Estimates from a network trained on simulations for possibly hypothetical materials:

Si/AlGaAs (Al content 6.25%) heterostructure on Si(001)
functional: ML-HSE06+SOC
remark: this method failed a lab check
conduction band lineup (second layer measured from the first layer): 0.40 eV

tetragonal MnPd(101)/hexagonal MoTe2(0001)
functional: ML-r2SCAN+rVV10
remark: this method failed a lab check
work of interfacial separation: 0.97 J/m^2

YAgMgF6 [#102], H_i defect, Δμ at the growth limit of lowest defect ΔHf
functional: ML-r2SCAN with HSE06 band edges
remark: further charges may be stable
formation energy for EF in the middle of the band gap: 2.13 eV

NbSb3O7 [#2]
functional: ML-HSE06 hybrid DFT
remark: without LO-TO splitting
highest optical phonon frequency at Γ: 898 cm-1

rhombohedral CaSnF6(01-12)/tetragonal InGaAs2(112) [zincblende (110)]
functional: ML-r2SCAN+rVV10
remark: this method failed a lab check
work of interfacial separation: 0.42 J/m^2

NaNb3O8 [P21/c]
functional: ML-r2SCAN meta-GGA
formation energy from the elements: -2.86 eV/atom

cubic RuAl(110)/cubic CsH(100), coincidence cell 3
functional: ML-r2SCAN+rVV10 with HSE06 band edges
remark: this method failed a lab check
n-type Schottky barrier height: 0.69 eV

TlAg(CO3)2 [#15], at a temperature of 300 K
functional: ML-r2SCAN meta-GGA
lattice contribution to thermal conductivity in the isotopically pure limit: 1.26 W/m-K

Al(111)/Sr-terminated SrZrO3(101) interface
functional: ML-r2SCAN+rVV10 with HSE06 band edges
n-type Schottky barrier height: 0.88 eV

Y3CoPd [#11]
functional: ML-r2SCAN meta-GGA
bare plasma frequency ωpl: 1.80 eV

LaPdSi [#109], (100) face
functional: ML-r2SCAN meta-GGA
work function Φ: 3.44 eV

Ti3Bi20S3O33 [#62]
functional: ML-r2SCAN meta-GGA
optical permittivity ε_opt: 6.21